# Output of a DFT surrogate for known or invented materials

Task: estimate the ML-r²SCAN+rVV10 result for orthorhombic antiperovskite Sr₃SiO(100) grown on orthorhombic YF₃(101) (remark: this method failed a lab check).
Answer: work of separation 0.79 J/m²

Q: What does ML-r²SCAN+rVV10 give for WO₃-Nb₂O₅-Li₂O glass (25.7 mol% Nb₂O₅ and 5.9 mol% Li₂O, balance WO₃) (remark: a learned potential made the glass)?
A: The Young's modulus is 41.7 GPa.

Task: estimate the ML-r2SCAN meta-GGA result for tantalum dissolved at low concentration in Ge (germanium) (P6₃/mmc).
Answer: heat of solution from its element 1.86 eV

Q: What does an ML model of the study of a defect (r²SCAN, against HSE06's band edges) give for H in an interstitial position in SGeSi₃₀ (P1) (remark: further charges may be stable)?
A: The defect's formation energy in mid-gap, under the growth that favours it is 1.49 eV.

Q: What does ML-r²SCAN+rVV10 give for Se₆₈Ge₂₂Te₁₀ glass (remark: a learned potential made the glass)?
A: The Young's modulus is 13.9 GPa.

Q: What does ML-r2SCAN meta-GGA give for Y₆SeGe (C2/m)?
A: The estimated band gap is 0.00 eV.

Q: What does ML-r²SCANh give for the mercury zirconium nitride HgZrN₂ (P3m1)?
A: The static dielectric constant is 44.9.

Task: estimate the ML-r2SCAN meta-GGA result for the sodium boride Na₃B₂₀ (P2/m).
Answer: bulk modulus 149 GPa

Q: What does ML-r²SCAN+rVV10 give for trigonal Ag₂BaS₂(0001) grown on hexagonal ZnO(0001)A (remark: this method failed a lab check)?
A: The work of separation is 1.34 J/m².

Task: estimate the ML-HSE06+SOC result for the In₀.₂₅Ga₀.₇₅As₀.₁₂₅Sb₀.₈₇₅/GaSb heterojunction on a (110) GaP substrate (remark: this method failed a lab check).
Answer: electron barrier from the first layer into the second 0.20 eV

Task: estimate the ML-r2SCAN meta-GGA result for the Mn-Ni-Al compound MnNi₄Al₆ (Immm).
Answer: estimated band gap 0.00 eV

Q: What does ML-r2SCAN meta-GGA give for the Ba-Mg-Zn compound BaMg₂Zn (Cmcm)?
A: The shear modulus is 15.1 GPa.